Machine-learning estimates, not calculations

| crystal | symmetry | case | method | remark | result |
|---|---|---|---|---|---|
| α-quartz SiO2 | #154 | (Te(O) + v(Si)) complex | estimated HSE | - | pairing energy ((Te(O)–v(Si))^-4 from Te(O)^0 + v(Si)^-4, energy cost of separating the pair) 2.48 eV |
| bulk 2H-WS2 | #194 | migration of the silicon interstitial, neutral charge state | estimated r²SCAN | - | migration barrier 0.83 eV |
| zinc-blende ZnSe | F-43m | Na on Zn's site next to a vacancy of Zn | surrogate HSE | - | pairing energy (neutral defects, energy cost of separating the pair) 0.87 eV |
| Si | - | pair made of carbon on a lattice site and vanadium on a lattice site | estimated HSE | - | pairing energy ((C(Si)–vanadium(Si))^0 from C(Si)^0 + vanadium(Si)^0, energy cost of separating the pair) 0.47 eV |
| GaN | - | (Cd(Ga) + Y(Ga)) complex | ML-HSE | shallow levels aren't counted | trap level Et − Ev (0/−1) 0.5 eV |
| InP | - | (S(P) + Sb(In)) complex | ML-HSE | - | pairing energy (neutral defects, energy cost of separating the pair) 0.24 eV |
| cassiterite (SnO2) | - | (Cl(O) + Zr(Sn)) complex | surrogate HSE | - | pairing energy ((Cl(O)–Zr(Sn))^+3 from Cl(O)^+2 + Zr(Sn)^+1, energy cost of separating the pair) 0.18 eV |
| monoclinic HfO2 | #14 | (Li(i) + Mn(i)) complex | surrogate HSE | - | pairing energy (neutral defects, energy cost of separating the pair) 1.53 eV |
| θ-Al2O3 | #12 | migration of the chromium interstitial, 1+ charge state | ML-estimated HSE | - | migration barrier 0.4 eV |
| zinc blende ZnS | - | (Lu(Zn) + v(S)) complex | estimated HSE | shallow levels aren't counted | trap level Et − Ev (+1/0) 2.35 eV |
| InGaZnO4 | #10 | (Ag(Zn) + v(Zn)) complex, compositionally ordered alloy | surrogate HSE | - | pairing energy ((Ag(Zn)–v(Zn))^-3 from Ag(Zn)^-1 + v(Zn)^-2, energy cost of separating the pair) -0.57 eV |
| Cu | - | hydrogen–vacancy pair moving on the copper sublattice | ML-predicted r²SCAN | - | migration barrier 0.58 eV |
| GaP | - | migration of the sodium interstitial, 1+ charge state | estimated HSE | - | migration barrier 1.02 eV |
| ZnO | - | (F(i) + Mn(i)) complex | estimated HSE | shallow levels aren't counted | trap depth Ec − Et (+1/0) 0.45 eV |
| 3C-SiC | #216 | tantalum–vacancy pair moving on the carbon sublattice, 1+ charge state | ML-predicted r²SCAN | - | migration barrier 6.2 eV |
| cubic BAs | F-43m | Fe on B's site next to interstitial Be | ML-HSE | shallow levels aren't counted | trap level Et − Ev (+1/−1) 0.72 eV |
| GaAs | - | (As(Ga) + Na(Ga)) complex | estimated HSE | shallow levels aren't counted | trap level Et − Ev (0/−1) 1.07 eV |
| bixbyite In2O3 | Ia-3 | W on In's site next to interstitial Cl | ML-HSE | - | pairing energy (Fermi level at the host's own trapped hole's level, energy cost of separating the pair) -0.99 eV |
| β-Si3N4 | #176 | (Sn(Si) + N(i)) complex | estimated HSE | - | pairing energy ((Sn(Si)–N(i))^-3 from Sn(Si)^0 + N(i)^-3, energy cost of separating the pair) 0.57 eV |
| Ge | - | (S(Ge) + Cl(i)) complex | surrogate HSE | - | pairing energy ((S(Ge)–Cl(i))^+1 from S(Ge)^0 + Cl(i)^+1, energy cost of separating the pair) 1.67 eV |
| quartz-type GeO2 | - | (Si(O) + Cr(i)) complex | surrogate HSE | - | pairing energy ((Si(O)–Cr(i))^0 from Si(O)^-1 + Cr(i)^+1, energy cost of separating the pair) 3.09 eV |
| hexagonal La2O3 | P-3m1 | Ti on La's site next to Zr on La's site | ML-estimated HSE | - | pairing energy ((Ti(La)–Zr(La))^0 from Ti(La)^-1 + Zr(La)^+1, energy cost of separating the pair) 0.35 eV |
| ordered ferroelectric HfZrO4 | #7 | migration of the phosphorus interstitial, 3+ charge state | surrogate HSE | - | migration barrier 1.51 eV |
| ZnTe | - | migration of the sulfur interstitial, 2- charge state | surrogate r²SCAN | - | migration barrier 1.32 eV |
| MgO | Fm-3m | B on Mg's site next to O on Mg's site | ML-HSE | shallow levels aren't counted | trap level Et − Ev (0/−1) 4.29 eV |
| m-ZrO2 | - | (O(Zr) + Ti(Zr)) complex | ML-predicted HSE | shallow levels aren't counted | trap depth Ec − Et (0/−1) 1.96 eV |
| h-BN | #194 | (Mg(B) + Se(N)) complex | ML-estimated HSE | shallow levels aren't counted | trap level Et − Ev (+1/0) 1.37 eV |
| diamond-cubic C | #227 | migration of the bromine interstitial, 3+ charge state | ML-estimated HSE | - | migration barrier 5.31 eV |
| wurtzite BeO | #186 | (B(Be) + In(Be)) complex | estimated HSE | - | pairing energy (EF = Ev + Eg/2, energy cost of separating the pair) -0.5 eV |
| C-type Y2O3 | - | (Ge(Y) + Cu(i)) complex | ML-predicted HSE | shallow levels aren't counted | trap level Et − Ev (+2/0) 3.3 eV |
| GaSb | - | migration of the carbon interstitial, 2- charge state | estimated HSE | - | migration barrier 0.88 eV |
| rutile TiO2 | #136 | (Al(Ti) + Cl(i)) complex | ML-estimated HSE | shallow levels aren't counted | trap level Et − Ev (−1/−2) 2.94 eV |